Estimates only: a machine-learned model predicted what each named method would give, and no value below is a calculation or measurement. Some random noise has been added.

For the sulfur-on-Si substitution at the boundary between SiGe(001) and a film of Ti3Sb (remark: an idealized interface), we find the surrogate DFT-r2SCAN interface segregation energy to be about -3.2 eV.
In the case of an interstitial tungsten atom in the interfacial region of PtGa2 (fluorite type)/Si(111) (remark: an idealized interface), the segregation energy (dopant energy at the best interface site minus that inside the semiconductor) from surrogate DFT-r2SCAN is -2.4 eV.
For H(O)–Pd(Mg) in MgO (No. 225), we find the surrogate DFT-HSE06 complex binding energy (energy released on pairing) for neutral pair from neutral constituents to be 5.7 eV.
For the solute segregation energy (energy with the dopant at its preferred interface site less that with it in the semiconductor) of a single phosphorus atom replacing Si at the interface that SiGe(110) forms with RhSi (remark: an idealized interface), surrogate DFT-r2SCAN yields -1.2 eV.
Going by surrogate DFT-r2SCAN, the segregation energy (energy change on moving the dopant from inside the semiconductor to its most stable interface site) for nitrogen on the Si sublattice at the interface that SiGe(110) forms with Ti5Ge3 (remark: an idealized interface) should be -3.7 eV.
In this work, the work of separation for a film of Sb(0001) on CoSi(001) (FeSi structure) with carbon at 9.4 atoms per nm² at the interface (remark: this method has passed no lab check, and failed one on pairs that react) at the surrogate r²SCAN+rVV10 level is 0.6 J m⁻².
